crystal & symmetry & functional & result \\
\hline
orthorhombic Ba2ZnP2 & #72 & ML-r²SCAN+rVV10 & effective mass of a hole (m*_h) 0.7 mₑ \\
cubic RbKLiFeF6 & #216 & ML-DFT (r2SCAN) & effective mass of a hole (m*_h) 7 mₑ \\
Ca2ZrSnO6 & R3 & ML-r²SCAN+U & effective mass of a hole (m*_h) 5 mₑ \\
tetragonal La5InTe8 & #82 & ML-r²SCAN+rVV10 & effective mass of a hole (m*_h) 0.7 mₑ \\
triclinic Sr3YTeAs2Rh & #1 & ML-r²SCAN+rVV10 & effective mass of a hole (m*_h) 1.0 mₑ \\
orthorhombic ordered TiZn0.5Hg1.5O4 & #62 & ML-DFT (r2SCAN) & effective mass of a hole (m*_h) 2.2 mₑ \\
triclinic Y2Po4SO14 & #2 & ML-DFT (r2SCAN) & effective mass of a hole (m*_h) 4 mₑ \\
rhombohedral K2ZrW3O12 & #166 & ML-DFT (r2SCAN) & effective mass of a hole (m*_h) 2.7 mₑ \\
rhombohedral CaIrF6 & #148 & ML-DFT (r2SCAN) & effective mass of a hole (m*_h) 17 mₑ \\
Ti6Sn7O26 & P21 & ML-DFT (r2SCAN) & effective mass of a hole (m*_h) 4 mₑ \\
orthorhombic Ra2NiRhO6 & #38 & ML-DFT (r2SCAN) & effective mass of a hole (m*_h) 6 mₑ \\
rhombohedral K5AuSb2 & #166 & ML-r²SCAN+rVV10 & effective mass of a hole (m*_h) 2.2 mₑ \\
CaYAlO4 & P-31m & ML-DFT (r2SCAN) & effective mass of a hole (m*_h) 2.1 mₑ \\
monoclinic BaMn2(TeO3)2I2 & #4 & ML-DFT (r2SCAN) & effective mass of a hole (m*_h) 6 mₑ \\
orthorhombic Y2Hf2S7 & #44 & ML-DFT (r2SCAN) & effective mass of a hole (m*_h) 0.7 mₑ \\
Sr3AlAs3 & Cmce & ML-r²SCAN+rVV10 & effective mass of a hole (m*_h) 1.0 mₑ \\
NaCaLaBr3Cl3 & C2 & ML-r²SCAN+rVV10 & effective mass of a hole (m*_h) 3 mₑ \\
cubic CaZn3Te4 & #215 & ML-HSE06 with spin-orbit coupling where it matters, averaged at 300 K, over all directions & avg. m_h* at the HSE06 level 0.7 mₑ \\
orthorhombic Sr3O2(PO4) & #36 & ML-DFT (r2SCAN) & effective mass of a hole (m*_h) 4 mₑ \\
LaBiCr2O6 & R3 & ML-r²SCAN+U & effective mass of a hole (m*_h) 4 mₑ \\
triclinic C16H16Ag2F6Sn2O6Se4 & #2 & ML-r²SCAN+rVV10 & effective mass of a hole (m*_h) 3 mₑ \\
cubic HfV2O7 & #205 & ML-DFT (r2SCAN) & effective mass of a hole (m*_h) 6 mₑ \\
cubic K6HgCl8 & #225 & ML-r²SCAN+rVV10 & effective mass of a hole (m*_h) 9 mₑ \\
monoclinic RbCuH2F8 & #12 & ML-DFT (r2SCAN) & effective mass of a hole (m*_h) 7 mₑ \\